Predictions of a model fitted to DFT for real and hypothetical materials (not calculations):

When CoTlF6 (11-1) in R-3m, No. 166 is calculated with ML-r²SCAN, the ionization energy is 9.20 eV.
We ran ML-r²SCAN on KOH·H2O (111) in P21/c, No. 14 and found that its ionization energy is 5.02 eV.
When GaYN2 (130) in Pmc21, No. 26 is calculated with ML-r²SCAN+rVV10, the ionization energy is 3.64 eV.
We ran ML-r²SCAN+rVV10 on Ba2LiI5 (110) in C2, No. 5 and found that its ionization energy is 6.51 eV.
We ran ML-r²SCAN on W2Hg2O7 (01-1) in P-1, No. 2 and found that its ionization energy is 7.59 eV.
When the (20-1) surface of BiCo2GaS6 in P21/m is calculated with ML-r²SCAN+rVV10, the ionization energy is 5.12 eV.
We ran ML-r²SCAN+rVV10 on OsIrSbTeSeS (001) in P21, No. 4 and found that its ionization energy is 5.05 eV.
We ran ML-r²SCAN on AgAsO2 (111) in Pmna, No. 53 and found that its ionization energy is 5.50 eV.
When the (130) surface of Th2TcO6 in Pnnm is calculated with ML-r²SCAN, the ionization energy is 4.77 eV.
When the (113) surface of Cs2BaTiSn2O8 in C2 is calculated with ML-r²SCAN, the ionization energy is 5.13 eV.
When YSeS (201) in Pnma, No. 62 is calculated with ML-r²SCAN, the ionization energy is 4.97 eV.
We ran ML-r²SCAN on the (110) surface of Pb2Ge3O6(TeO3)2 in P213 and found that its ionization energy is 6.24 eV.
We ran ML-r²SCAN+rVV10 on Cu6NaRbS4 (0001) in P-3m1, No. 164 and found that its ionization energy is 3.02 eV.
When SnAs2 (100) in Pbam, No. 55 is calculated with ML-r²SCAN, the ionization energy is 5.19 eV.
When TaBa2O5 (111) in P-1, No. 2 is calculated with ML-r²SCAN, the ionization energy is 4.68 eV.
We ran ML-r²SCAN on Be6Si4Sn3TeO19 (001) in P-1, No. 2 and found that its ionization energy is 5.99 eV.
When ScH6P3S12 (10-14) in R3c, No. 161 is calculated with ML-r²SCAN+rVV10, the ionization energy is 6.16 eV.
We ran ML-r²SCAN+rVV10 on Sn3GeS8 (10-2) in P2/m, No. 10 and found that its ionization energy is 6.49 eV.
When Ta2AlBi3O11 (10-11) in P321, No. 150 is calculated with ML-r²SCAN, the ionization energy is 6.40 eV.
When TiAlYSrO6 (100) in F-43m, No. 216 is calculated with ML-r²SCAN, the ionization energy is 5.17 eV.
We ran ML-r²SCAN on GaLiS2 (100) in P2/m, No. 10 and found that its ionization energy is 6.20 eV.
When the (010) surface of Ga2Si4CN6 in P21/c is calculated with ML-r²SCAN, the ionization energy is 5.58 eV.
We ran ML-r²SCAN on Tl3Na3Ge18Se7 (11-22) in P312, No. 149 and found that its ionization energy is 4.56 eV.
We ran ML-r²SCAN+rVV10 on In5Ba2P5 (001) in Pnma, No. 62 and found that its ionization energy is 3.89 eV.